Predictions of a model fitted to DFT for materials that may not exist:

crystal; functional; remark; E_form [eV atom⁻¹]
amorphous Y58Si28B14 oxide; ML-r²SCAN+rVV10; a learned potential made the glass; -3.47
amorphous InSnNbOx (In:Sn:Nb = 49:27:24); ML-r²SCAN+rVV10; a learned potential made the glass; -2.09
amorphous Zn42W25Zr20Ge13 oxide; ML-r²SCAN+rVV10; a learned potential made the glass; -2.27
amorphous Hf52Zr34Ti14 oxide; ML-r²SCAN+rVV10; a learned potential made the glass; -3.65
amorphous NbMgOx (Nb:Mg = 69:31); ML-r²SCAN+rVV10; a learned potential made the glass; -2.90
amorphous Ge–Sb–Te–Se (35 at.% Ge, 34 at.% Sb, 26 at.% Te and 5 at.% Se); ML-r²SCAN+rVV10; a learned potential made the glass; 0.09
amorphous Zr57Si43 oxynitride with 22% N; ML-r²SCAN+rVV10; a learned potential made the glass; -2.87
amorphous SnInWOx (Sn:In:W = 73:15:12); ML-r²SCAN+rVV10; a learned potential made the glass; -1.81